ML-r²SCAN+rVV10 with HSE06 band edges gives palladium (110)/single-layer tin monosulfide (remark: this method failed a lab check) an electron barrier height of 0.95 eV.